Estimated by a model fitted to DFT

We ran ML-predicted r2SCAN+rVV10 on Fd-3m LuIr2(111) on Cmcm Zr3AlN(021) and found that its work of separation is 4.92 J/m².
We ran ML-predicted r2SCAN+rVV10 on LaSeF (101̄2) (P6₃/mmc)/Xe (100) (Fm3̄m) and found that its work of separation is 0.18 J/m².
When Pd₂Ge (112̄1) (P6̄2m)/NbIr (101) (P4/mmm) is calculated with ML-predicted r2SCAN+rVV10, the work of separation is 3.59 J/m².
We ran ML-predicted r2SCAN+rVV10 on AuZn (111) (Pm3̄m)/Nb₃Te (111) (Pm3̄n) and found that its work of separation is 3.69 J/m².
We ran ML-predicted r2SCAN+rVV10 on Co (0001) (P6₃/mmc)/Nb₅Si₃ (101) (I4/mcm) and found that its work of separation is 3.98 J/m².
We ran ML-predicted r2SCAN+rVV10 on Sm (0001) (P6₃/mmc)/ZnSnSb₂ (101) (I4̄2d) (remark: this method failed a lab check: work of separation) and found that its work of separation is 1.95 J/m².
When Ti₈Se₃ (001) (C2/m)/BN (0001) (P6₃/mmc) is calculated with ML-predicted r2SCAN+rVV10 (remark: this method failed a lab check: work of separation), the work of separation is 0.62 J/m².
We ran ML-predicted r2SCAN+rVV10 on Rh (111) (Fm3̄m)/TeO₂ (101) (P4₁2₁2) (remark: this method failed a lab check: work of separation) and found that its work of separation is 1.24 J/m².
We ran ML-predicted r2SCAN+rVV10 on Rh₂O₃ (100) (Pbcn)/ZnGa₂S₄ (100) (I4̄) and found that its work of separation is 1.13 J/m².
When BaZnOS (010) (Cmcm)/RbErS₂ (101̄4) (R3̄m) is calculated with ML-predicted r2SCAN+rVV10, the work of separation is 0.53 J/m².
When Cmce BaSiN2(010) on F-43m CuCl(110) is calculated with ML-predicted r2SCAN+rVV10, the work of separation is 0.56 J/m².
When PtCoO₂ (0001) (R3̄m)/RbSmS₂ (112̄0) (R3̄m) is calculated with ML-predicted r2SCAN+rVV10 (remark: this method failed a lab check: work of separation), the work of separation is 2.33 J/m².
We ran ML-predicted r2SCAN+rVV10 on FePt (101) (P4/mmm)/Mo₂B (101) (I4/mcm) and found that its work of separation is 3.84 J/m².
We ran ML-predicted r2SCAN+rVV10 on I4/mmm Mn3Ga(001) on I-4 Cu2ZnSnS4(100) (remark: this method failed a lab check: work of separation) and found that its work of separation is 2.33 J/m².
We ran ML-predicted r2SCAN+rVV10 on Pd₂B (101) (Pnnm)/Hf (101̄0) (P6₃/mmc) and found that its work of separation is 4.58 J/m².
When TiSi₂ (001) (Cmcm)/SrGeTeO₆ (112̄0) (P312) is calculated with ML-predicted r2SCAN+rVV10 (remark: this method failed a lab check: work of separation), the work of separation is 2.27 J/m².